Pm-3m NiAl(110) on Pnma PrScO3(001) was studied in ML-r²SCAN+rVV10 with HSE06 band edges (remark: this method failed a lab check; 4f levels left out), where its Ec − EF at the interface equals 2.43 eV.

Within ML-r²SCAN+rVV10, a MgAg (110) [Pm-3m]/LaOS (201) [Cmce] stack (remark: this method failed a lab check) is found to have an ideal work of separation of 1.18 J/m².

Within ML-DFT (r2SCAN), the crystalline Zr3MoN4–amorphous ZrO2 interface, interfacial oxygen 2 nm⁻² (remark: a learned potential made the glass) is found to have a work of separation with slabs frozen at the interface geometry of 4.58 J/m².

Within ML-DFT (r2SCAN), the (11-20) surface of GaTi4Se8 (R-3m) is found to have a surface energy γ of 0.33 J/m².

amorphous La52As35Sc13 oxide was studied in ML-DFT (r2SCAN) (remark: a learned potential made the glass), where its formation energy E_f equals -3.09 eV atom⁻¹.

Within ML-r²SCAN with HSE06 band edges, Sn-site In in ordered MgSn0.5Si0.5P2 (I-4, no. 82) (remark: further charges may be stable) is found to have a donor level (0/+1) above Ev of 0.17 eV.

Sr2PbZrO6 (P21/c, no. 14) was studied in ML-hybrid DFT (HSE06), where its estimated band gap Eg equals 3.82 eV.

Within an ML model of a dielectric-dependent hybrid + spin-orbit coupling, Ca0.5Ba0.5SnO3/Sr0.5Ba0.5TiO3 on a (001) SmScO3 substrate (remark: this method failed a lab check) is found to have a conduction band step from Ba0.5Ca0.5SnO3 to Ba0.5Sr0.5TiO3 of 0.05 eV.

Within ML-DFT (r2SCAN), Os2ZrGa (R-3m, no. 166) is found to have a shear modulus μ of 81 GPa.

Ca2GdTaO6 (P63) was studied in ML-DFT (r2SCAN), where its hole effective mass mp* equals 4.0 mₑ.

amorphous La70Sr30 oxide was studied in ML-r²SCAN+rVV10 (remark: a learned potential made the glass), where its ΔEf equals -3.43 eV atom⁻¹.

LuPd2Si(100) (Pnma, no. 62) was studied in ML-DFT (r2SCAN), where its vacuum work function equals 2.99 eV.

GdFeSc2O6(100) (Pmc21, no. 26) was studied in ML-DFT (r2SCAN), where its ionisation energy equals 5.36 eV.

Within ML-r²SCAN+rVV10, Ag2SbTe2 (P-1, no. 2) is found to have an estimated band gap Eg of 0.05 eV.

Within ML-DFT (r2SCAN), the V3Pt–amorphous HfSiO4 interface (remark: a learned potential made the glass) is found to have a work of separation with slabs frozen at the interface geometry of 1.90 J/m².

Within ML-DFT (r2SCAN), a neutral vacant Zn site in Cr2TiZn (Fm-3m, no. 225) (μ_Zn at the Zn-rich limit) is found to have a formation energy of 2.14 eV.